Approximate values: calculated results with some random noise added.

With exchange and correlation described by approximate HSE06, the ΔE (interstitial in Ge bulk minus main interface site) for O as an interstitial at the interface of Si0.5Ge0.5 on Ge(001) (1.55×10¹⁴ per cm²) (remark: the alloy is an ordered stand-in) is about 1.84 eV.
Turning to the Nb–Si complex (Nb_{Hf}–Si_{Hf}) in monoclinic HfO₂, the approximate HSE06 complex binding energy ((Nb_{Hf}–Si_{Hf})⁻ formed from Nb_{Hf}⁻ + Si_{Hf}⁰, energy released on pairing) amounts to 0.4 eV.
For Sb_Ge or Sb_Si at the Ge/Si₀.₂₅Ge₀.₇₅(001) heterointerface (impurity sheet density 1.59×10¹⁴ cm⁻²) (remark: the alloy is an ordered stand-in), the approximate HSE06 E(solute in Ge) − E(solute in Si₀.₂₅Ge₀.₇₅) is 0.00 eV.
Result for monolayer MoTe₂ stacked on monolayer WSe₂ (remark: this method failed a lab check: barrier for holes), approximate r2SCAN+rVV10 with HSE06 band edges level, valence band offset (WSe₂ relative to MoTe₂): -0.15 eV.
For reference, the approximate HSE06+SOC conduction band offset (In₀.₈₇₅Al₀.₁₂₅As₀.₆₈₇₅P₀.₃₁₂₅ relative to In₀.₄₃₇₅Ga₀.₅₆₂₅As) for the interface of Ga₀.₅₆₂₅In₀.₄₃₇₅As with In₀.₈₇₅Al₀.₁₂₅As₀.₆₈₇₅P₀.₃₁₂₅, strained to InP (110) is 0.01 eV.
For the conduction band offset (Si₀.₈₄₃₇₅Ge₀.₁₅₆₂₅ relative to Ge) of the interface of Ge with Ge₀.₁₅₆₂₅Si₀.₈₄₃₇₅, strained to Si₀.₁₅₆₂₅Ge₀.₈₄₃₇₅ (001), approximate HSE06+SOC yields -0.74 eV.
Based on approximate r2SCAN (VASP, relaxed), the shift in the Schottky barrier for electrons for the S dopant occupying Si site 1 in layer 5 of an amorphous Ti₀.₆₂(Si,Ge)0.38 contact to Si₀.₅Ge₀.₅ (1 Ge and 3 Si nearest neighbors, sample 3) is estimated at -1.0 eV.
The approximate r2SCAN+rVV10 with HSE06 band edges data give the valence band offset (MgPSe₃ relative to PtSSe) for monolayer PtSSe stacked on monolayer MgPSe₃ (remark: this method failed a lab check: barrier for holes) as about -0.48 eV.
Our approximate r2SCAN+rVV10 with HSE06 band edges estimate of the valence band offset (MoTe₂ relative to PtSTe) for PtSTe on MoTe2 (remark: this method failed a lab check: barrier for holes) is about 0.0 eV.
